Estimates, from a fitted model

# ML-estimated bandgap [eV]; ML-estimated atomic volume [Å³]; ML-estimated elastic modulus [gigapascals]
Si0.0432Ni0.0028C0.945Sn0.009, 2.84, 8.5, 350
K2LiAs, 1.19, 30, 24
Li0.03Ag0.97I (P6_3mc), 2.80, 34, 16
Pb2Sc1.05Nb0.95O6, 3.25, 13.6, 140
Hf0.1Ti0.9Se2, 0.08, 22, 56
Ba2Ag2O3, 2.81, 22, 48
Ba7Cr3O9F5, 2.44, 16.8, 100
Bi2S2.91Se0.09, 1.21, 25, 48
Sr0.65Pb0.35Se, 1.67, 30, 65
Tl12AsSe2Cl3Br8, 1.97, 32, 21
Ni0.6Cu0.4O, 1.80, 9.6, 170
CoGeS, 0.40, 14.4, 220
Sn0.06Ge0.94S, 1.54, 21, 48
CuNb3(GaO3)4, 1.37, 11.1, 200
YCrSeO6, 2.98, 11.5, 200
CeP2BiO8 (I41/amd), 3.21, 13.3, 120
NdAgZn0.9Be0.1P2, 0.83, 19.9, 110
Pb0.85Sn0.15S, 0.68, 26, 67
Zn2GeS4, 3.12, 21, 70
BaY0.99Pr0.01Si4N7, 4.87, 11.9, 270
Te2P2S0.2O8.8 (Cc), 4.17, 13.4, 80
HgBrCl0.75I0.25, 3.15, 32, 17
VSb(WO4)2 (P2_1/c), 1.61, 12.7, 120
Zn2InAgSe4, 1.42, 25, 56